Estimated by a model fitted to DFT

formula  functional  remark  interfacial work of separation [J m-2]
orthorhombic CaTi2O4(001)/tetragonal TaP(103)  ML-r²SCAN+rVV10  -  1.64
trigonal Ag2F(01-11)/hexagonal BN(0001)  ML-r²SCAN+rVV10  this method failed a lab check: work of separation  0.43
tetragonal Ta2Si(211)/B3 AlSb(100)  ML-r²SCAN+rVV10  this method failed a lab check: work of separation  2.26
rhombohedral TlBiS2(10-14)/monoclinic Al2O3(100)  ML-r²SCAN+rVV10  -  0.45
R3m GeTe(11-20) on Im-3 IrAs3(110)  ML-r²SCAN+rVV10  -  1.3
orthorhombic Mo2C(101)/hexagonal Mo2GaC(0001)  ML-r²SCAN+rVV10  -  4.92
orthorhombic RuGa2(001)/rhombohedral TlErS2(0001)  ML-r²SCAN+rVV10  -  0.64
bct In(110)/rhombohedral BaSnF6(10-10)  ML-r²SCAN+rVV10  this method failed a lab check: work of separation  0.25
hexagonal LaZn5(0001)/rutile-type RuO2(101)  ML-r²SCAN+rVV10  -  2.73
orthorhombic CoB(110)/rhombohedral Sr2NBr(10-14)  ML-r²SCAN+rVV10  this method failed a lab check: work of separation  1.82
Pm-3m TbZn(110) on R-3m SrCN2(01-12)  ML-r²SCAN+rVV10  this method failed a lab check: work of separation  0.93
β-Mn-type Mo3Al2C(100)/tetragonal AgYTe2(100)  ML-r²SCAN+rVV10  this method failed a lab check: work of separation  1.8